ordered Mg0.5Cd0.5Te0.5Se0.5 (space group R3m, rhombohedral), Rh_Mg | ML-HSE06 (remark: further charges may be stable) | (-/0) CTL below the CBM 0.65 eV
Al14Mg3O24 (space group Cm, monoclinic), N_O | ML-r2SCAN with HSE06 band edges (remark: further charges may be stable) | (-/0) CTL below the CBM 4.82 eV
Cl3SeTa (space group P2/c, monoclinic), Vac_Se | ML-DD-RSH-CAM (remark: further charges may be stable) | (-/0) CTL below the CBM 0.46 eV
GeS4Sb2 (space group R3m, rhombohedral), Vac_Sb | ML-HSE06 (remark: further charges may be stable) | (-/0) CTL below the CBM 0.63 eV
Al2O7Sb2Sr (space group R32, rhombohedral), Te_Sb | ML-r2SCAN with HSE06 band edges (remark: further charges may be stable) | (-/0) CTL below the CBM 0.72 eV
CdHgMgMnSe4 (space group R3m, rhombohedral), Cd_Se | ML-r2SCAN+rVV10 with HSE06 band edges (remark: further charges may be stable) | (-/0) CTL below the CBM 0.01 eV
Sr3SiGe4O9 (space group Pm-3m), Sr vacancy | ML-r2SCAN with HSE06 band edges (remark: further charges may be stable) | (-/0) CTL below the CBM 2.28 eV
Ta2Pd3Se8 (space group Pbam), Ni on Ta's site | ML-HSE06 (remark: further charges may be stable) | (-/0) CTL below the CBM 0.46 eV
LiBa2ReN4 (space group P21/m), C on N's site | ML-HSE06 (remark: further charges may be stable) | (-/0) CTL below the CBM 1.47 eV
triclinic Al2Ru3Si3 (space group P-1), dysprosium atom occupying a ruthenium lattice site | ML-DD-RSH-CAM (remark: further charges may be stable; 4f levels left out) | (-/0) CTL below the CBM 0.34 eV
AsO3Pr (space group P21/m, monoclinic), N_O | ML-r2SCAN with HSE06 band edges (remark: further charges may be stable; 4f levels left out) | (-/0) CTL below the CBM 2.71 eV
CuBS2 (space group I-42d), N on S's site | ML-HSE06 (remark: further charges may be stable) | (-/0) CTL below the CBM 2.40 eV